Estimates from a network trained on simulations for real and hypothetical materials (not first-principles results):

In and Ga on each other's sites in SrGaInSe4 (P4/nbm) (charge: 0) was studied in ML-r²SCAN+rVV10, where its E<sub>f</sub> (close antisite pair) equals 0.36 eV.

Hg and Mg on each other's sites in MgHg2SrTe4 (I-42m) (charge: 0) was studied in ML-r²SCAN+rVV10, where its E<sub>f</sub> (close antisite pair) equals -0.07 eV.

A pair of Al_In and In_Al antisite defects in In<sub>4</sub>AlSb<sub>5</sub> (#160) (charge: 0) was studied in ML-r²SCAN+rVV10, where its E<sub>f</sub> (close antisite pair) equals -0.11 eV.

Within ML-r2SCAN, a pair of Cu_P and P_Cu antisite defects in Ca<sub>7</sub>ScCu<sub>28</sub>Ni<sub>2</sub>P<sub>23</sub> (#166) (charge: 0) is found to have an E<sub>f</sub> (close antisite pair) of 1.18 eV.

A pair of Cu_Zn and Zn_Cu antisite defects in Zn<sub>8</sub>Cu<sub>14</sub>HgGe<sub>7</sub>S<sub>30</sub> (#12) (charge: 0) was studied in ML-r²SCAN+rVV10, where its E<sub>f</sub> (close antisite pair) equals 0.06 eV.

Within ML-r2SCAN, Al and Be on each other's sites in Be5Al3Cu3Hg2B2O15 (R3) (charge: 0) is found to have an E<sub>f</sub> (close antisite pair) of 0.51 eV.

Within ML-r2SCAN, Al and W on each other's sites in W5Al22 (Fdd2) (charge: 0) is found to have an E<sub>f</sub> (close antisite pair) of 1.56 eV.

Within ML-r2SCAN, a pair of In_Sc and Sc_In antisite defects in Sr<sub>3</sub>In<sub>2</sub>Sc<sub>2</sub> (#71) (charge: 0) is found to have an E<sub>f</sub> (close antisite pair) of 1.08 eV.

Within ML-r2SCAN, a pair of Fe_Hf and Hf_Fe antisite defects in Hf<sub>3</sub>Ga<sub>4</sub>Fe<sub>2</sub>Te<sub>2</sub>Pd (#225) (charge: 0) is found to have an E<sub>f</sub> (close antisite pair) of 2.11 eV.

Within ML-r²SCAN+rVV10, a pair of P_S and S_P antisite defects in copper thiophosphate (Cu<sub>3</sub>PS<sub>4</sub>) (#215) (charge: 0) is found to have an E<sub>f</sub> (close antisite pair) of 2.44 eV.

A pair of C_O and O_C antisite defects in strontium carbonate (SrCO<sub>3</sub>) (#62) (charge: 0) was studied in ML-r2SCAN, where its E<sub>f</sub> (close antisite pair) equals 10.00 eV.

Within ML-r2SCAN, a pair of Pb_O and O_Pb antisite defects in Ba<sub>2</sub>PbO<sub>3</sub> (#14) (charge: 0) is found to have an E<sub>f</sub> (close antisite pair) of 5.43 eV.